Crystal & Symmetry & Theory & Bulk modulus [GPa] \\
\hline
As1 Rh5 Ti1 & P4/mmm, tetragonal & ML-r2SCAN meta-GGA & 230 \\
Sc8AuZn2 & C2/m & ML-r2SCAN meta-GGA & 71 \\
Cs1 Rh2 & Fd-3m, cubic & ML-r2SCAN meta-GGA & 78 \\
Al1 Au1 Zr2 & P4/mmm, tetragonal & ML-r2SCAN meta-GGA & 125 \\
Co2 Dy1 Ge2 & I4/mmm, tetragonal & ML-r2SCAN meta-GGA & 127 \\
C8H6N2O & P2_1/c, monoclinic & ML-r2SCAN+rVV10 & 15 \\
Cs3 O6 Rb2 Re1 & C2/m, monoclinic & ML-r2SCAN meta-GGA & 45 \\
ordered CaCuSb0.25P0.75 & P4_2/mcm, tetragonal & ML-r2SCAN meta-GGA & 72 \\